Values estimated by a neural network for possibly hypothetical materials

Task: estimate the ML-r2SCAN result for Ag<sub>6</sub>Al<sub>5</sub>Ga in C2/m, #12.
Answer: Debye temperature 278 K